In place of calculations or measurements, all entries below give a machine-learned model's estimate of what the named method would yield. Some random noise has been added.

ML-r2SCAN predicts the segregation energy per dopant atom for the Sb-on-Si substitution placed at the Au3Cu-on-Si(001) interface (remark: an idealized interface) to be -1.0 eV.
The ML-r2SCAN number for the energy of segregation (dopant at the optimal interface site minus dopant in the semiconductor) of the HfGe (FeB type)/SiGe(001) interface with interstitial Hf (remark: an idealized interface) is -3.2 eV.
Evaluating the segregation energy (negative when the best interface site is more stable than a site inside the semiconductor) for a single C interstitial at the ScSi/Si(111) interface (remark: an idealized interface) with ML-r2SCAN gives -3.3 eV.
Result for TiPt3 on Si(110) with one In atom in place of a host Si atom at the interface (remark: an idealized interface), ML-r2SCAN level, segregation energy (minimum dopant energy over interface sites minus its energy within the semiconductor): about -1.5 eV.
Based on ML-r2SCAN, the interface segregation energy (referenced to the dopant inside the semiconductor, negative if the best interface site attracts it) for Te on the Ge sublattice at the interface of Zr2Si (relaxed from COD 2310931) on Ge(111) (remark: an idealized interface) is estimated at -2.79 eV.
Modelling Sb substituting for Si located at the SiGe(001)/amorphous ScTaO4 boundary (remark: an idealized interface; a learned potential made the glass) with ML-r2SCAN, one finds that the segregation energy is -0.8 eV.
The energy of segregation (dopant at the optimal interface site minus dopant in the semiconductor) that ML-r2SCAN assigns to a single Fe interstitial at the plane of contact between Rh and Si(111) (remark: an idealized interface) is -1.1 eV.
Estimated bulk-to-interface transfer energy (dopant energy at the best interface site minus that in the semiconductor) for the amorphous Zr0.9Al0.1O1.95/Si(001) heterointerface hosting the vanadium interstitial (remark: an idealized interface; a learned potential made the glass) (ML-r2SCAN): -0.4 eV.
Turning to one Cr atom in an interstitial position sitting between the PdSn3 film and the Si(110) surface (remark: an idealized interface), the ML-r2SCAN interfacial dopant segregation energy amounts to about -1.26 eV.
Based on ML-r2SCAN, the segregation energy for the HfSi2/Ge(001) heterointerface hosting an interstitial Co atom (remark: an idealized interface) is estimated at -3.1 eV.
Using ML-r2SCAN, we find that the minimum segregation energy (interface minus semiconductor interior, at the most favourable site) for an interface between Ag and Ge(111) containing substitutional Si (remark: an idealized interface) is about 0.0 eV.
The ML-r2SCAN functional places the segregation energy per atom (most stable interface position minus a position inside the semiconductor) for interstitial Ti at the interface between Yb3Ge5 and Si(111) (remark: an idealized interface) at -0.6 eV.
[ML-r2SCAN] The best-site segregation energy for an extra Fe atom between lattice sites at the interface between LaGe (relaxed from COD 7222537) and Si(001) (remark: an idealized interface) is -2.2 eV.
ML-r2SCAN predicts the interfacial segregation energy (energy at the preferred interface site, taking the semiconductor interior as zero) for Bi on a host lattice site at the interface of Si(001) with an overlayer of TaIr3 (relaxed from COD 1538001) (remark: an idealized interface) to be -0.8 eV.
Within the ML-r2SCAN approximation, the solute segregation energy (energy with the dopant at its preferred interface site less that with it in the semiconductor) for the Co interstitial at the junction of ReSi (relaxed from COD 4124670) and Si(111) (remark: an idealized interface) takes the value -2.0 eV.
Result for Sb occupying one Si site at the SiGe(110) face beneath a layer of ScSi (remark: an idealized interface), ML-r2SCAN level, interfacial segregation energy (energy at the preferred interface site, taking the semiconductor interior as zero): -1.84 eV.
Density functional theory with ML-r2SCAN puts the interface segregation energy for amorphous Y0.8Ta0.2O1.7 on SiGe3(001) with substitutional B at the interface (remark: an idealized interface; a learned potential made the glass) at -0.5 eV.
